ML estimates for known or invented materials (not first-principles results)

Crystal; Symmetry; Case; Theory; Remark; Result
cotunnite-type BaH₂(001) deposited on hexagonal GaN(101̄0); -; -; ML-r2SCAN+rVV10; this method failed a lab check; work of separation 1.53 J/m²
cubic ScPt(110) deposited on β-SiB₃(010), fit 2; -; -; ML-r2SCAN+rVV10; this method failed a lab check; work of separation 2.77 J/m²
PbThTi₆O₁₆; Cm; -; ML-r2SCAN; -; static permittivity 49.7
Pt(111) on NbC(110) (rock salt structure); -; -; ML-r2SCAN+rVV10; this method failed a lab check; work of separation 4.55 J/m²
monolayer BiOCl on ZrSiTe; -; -; ML-r2SCAN+rVV10; -; unrelaxed work of separation 0.20 J/m²
AgNbO₃/BiAlO₃ heterojunction, pseudomorphic on AgTa₀.₂₅Sb₀.₇₅O₃(001); -; -; an ML model of a dielectric-dependent hybrid with spin–orbit coupling; this method failed a lab check; electron barrier from the first layer into the second 0.31 eV
WNi3Cu2; Pmc21; (100) surface; an ML model of the study of adsorption in HSE06+D4 (starting from r2SCAN's structures); -; adsorption energy of OH by HSE06+D4 -0.90 eV
amorphous S₈₃As₁₇; -; -; ML-r2SCAN+D3; a learned potential made the glass; predicted gap without tail states 2.27 eV
MgCd2SeS2; Cmc21; Mg vacancy, in the growth that favours it most; ML-r2SCAN+rVV10 with HSE06 band edges; further charges may be stable; formation energy with Fermi level in mid gap 1.98 eV
BS; P63/mmc; -; ML-r2SCAN+rVV10; -; mean lattice thermal conductivity with one isotope of each element at 300 K by the Boltzmann equation in r2SCAN 188 W/(m K)
BaNiPu₂N₄; Cmcm; -; ML-r2SCAN; -; shear modulus 65 GPa
amorphous Se₄₈Te₄₀Ge₇In₅; -; -; ML-r2SCAN+D3; a learned potential made the glass; predicted gap without tail states 1.11 eV